{"formula": "ThLa₃Sn₈", "sg": "R3m, #160", "xc": "ML-r2SCAN", "interband ε2 at 2 eV": 22.7}
{"formula": "Ti₅Ga₂Si₂", "sg": "Cmce, #64", "xc": "ML-r2SCAN", "interband ε2 at 2 eV": 18.7}